{"formula": "samarium dysprosium gold antimonide Sm2DyAu3Sb4", "sg": "I-42d", "xc": "ML-DFT-r2SCAN", "hole mass [m_e]": 0.7}
{"formula": "Na3Ga(NO2)6", "sg": "Fm-3", "xc": "ML-r2SCAN+U", "hole mass [m_e]": 6}
{"formula": "Ba5SiB2TeSe5", "sg": "P-1", "xc": "ML-r2SCAN+rVV10", "hole mass [m_e]": 3}
{"formula": "HScInO4", "sg": "Pnma", "xc": "ML-r2SCAN+rVV10, averaged at 300 K", "mean hole mass [mₑ]": 4}